Properties predicted by machine learning for real and hypothetical materials (not simulated directly)

ML-r2SCAN predicts that IrTe8Ti3 (space group R-3m, #166) has a formation energy of -0.66 eV/atom.
ML-r²SCAN+rVV10 gives CdIO2Sc (space group P2_1/m, #11) a formation energy of -2.36 eV/atom.